ML-r2SCAN+rVV10 predicts that the Ag (110)/1L-MoSi2N4 contact has an unrelaxed work of separation W_sep of 0.43 J/m^2.

ML-r2SCAN+rVV10 gives Cs2FeSiTe4 (P2/m) an effective hole mass of 1.21 mₑ.

ML-r2SCAN predicts that a neutral vacant Ga site in Ga2Ni6Y3 (Im-3m) (in the gallium-rich limit) has a defect formation enthalpy ΔH_f of 2.53 eV.

ML-r2SCAN+rVV10 gives MnC12N4H8Pt2Cl2 (P-1) (remark: without LO-TO splitting) a highest-frequency Γ mode without LO–TO splitting of 3230 1/cm.

ML-r2SCAN+rVV10 predicts that ordered CaS0.5Se0.5 (Pmmn) has an estimated band gap of 2.53 eV.

ML-DD-RSH-CAM gives substitutional W on the Ta site in scandium orthotantalate (Pnc2) (remark: further charges may be stable) a donor level (+/0) above E_v of 4.07 eV.

ML-HSE06 gives a (10-10)-oriented surface of AsBeK (P63/mmc) (from the bulk band edges) an ionization potential of 2.85 eV.

ML-r2SCAN with HSE06 band edges predicts that C on P's site in Cd2GeP4 (Pnma) (remark: further charges may be stable) has an acceptor ionization energy (0/−) of 0.04 eV.

ML-r2SCAN+rVV10 with HSE06 band edges gives Tl vacancy in Tl3In2IrS6 (P-1) (in the growth that favours it most) (remark: further charges may be stable) a formation energy with the Fermi level at midgap of -0.08 eV.

ML-r2SCAN gives non-crystalline Hf-Al-O (cation ratio Hf:Al = 58:42) (remark: a learned potential made the glass) an ε_s of 15.0.

ML-r2SCAN gives a (103)-oriented surface of Mn2SrV2 (I4/mmm) a WF of 3.20 eV.

ML-r2SCAN+rVV10 predicts that amorphous Zr91Li5Fe4 oxide (remark: a learned potential made the glass) has an elastic modulus of 136 GPa.

ML-r2SCAN with HSE06 band edges gives V3Rh on InP(001) (remark: this method failed a lab check) an n-SBH of 0.41 eV.

ML-r2SCAN with HSE06 band edges predicts that TiZn2 on 6H-SiC(0001) (remark: this method failed a lab check) has an n-SBH of 0.72 eV.

ML-r2SCAN gives Al3Mg16Sc3Ti10 (P42/mmc) a heat of formation of -0.02 eV/atom.

ML-r2SCAN gives CdCu2S3SiTe (Cm) a m_e* of 0.211 mₑ.